# Estimates from a network trained on simulations for known or invented materials (not calculations)

compound  symmetry  method  predicted band gap [eV]
Sc2NpO6  P42/mnm  ML-HSE06 hybrid DFT  3.81
Ce2ThS5  Pnma  ML-GW (G₀W₀@r²SCAN)  1.31
CdZn26O27  F-43m  ML-HSE06 hybrid DFT  2.31
Cs2K2HgP2  R-3m  ML-HSE06 hybrid DFT  1.51
RhIn2  C2/m  ML-HSE06 hybrid DFT  0.00
PbMo2O8  P213  ML-HSE06 hybrid DFT  3.65
CsAg2(SH)3  P21/m  ML-HSE06 hybrid DFT  2.75
Ca2MgMnGa2Br14  I-4  ML-HSE06 hybrid DFT  4.51
Be(SH)2  Fdd2  ML-HSE06 hybrid DFT  4.77
SrZr2O5  P21/c  ML-HSE06 hybrid DFT  5.26
Ge11H34C11Cl3O8F3  P21  ML-HSE06 hybrid DFT  4.80
LuYZr2O7  P-3  ML-HSE06 hybrid DFT  5.58